Predictions of a model fitted to DFT for real and hypothetical materials (not simulated directly)

In2 Ta1 Ti3 (#123)
functional: ML-DFT-r2SCAN
remark: probably metallic, and in good metals electrons carry most of the heat
lower limit of lattice thermal conductivity: 0.786 W/(m·K)

Ca1 Co3 Cu8 Mg2 Nb10 (#156)
functional: ML-DFT-r2SCAN
mean sound velocity vm: 2.95 km s⁻¹

Al1 Mg2 S1 (#63)
functional: ML-DFT-r2SCAN
ε2^inter(2 eV): 15.7

cesium hexachlorotitanate (#225), at 300 K
functional: ML-r2SCAN+rVV10
coherence contribution to lattice thermal conductivity in percent: 13.1

Nd2Mo4O15 (P21/c)
functional: ML-DFT-r2SCAN
wavenumber of the most intense infrared band: 778 1/cm

Ca1 O3 Pt1 (#186)
functional: ML-DFT-r2SCAN
stiffness matrix element C12: 76 GPa

Ba4Cu3Pd3O9 (C2)
functional: ML-DFT-r2SCAN
maximum local magnetic moment: 0.44 Bohr magnetons

Nb6Ni16Si7 G phase
functional: ML-DFT-r2SCAN
degree of spin polarisation at the Fermi energy: 2 %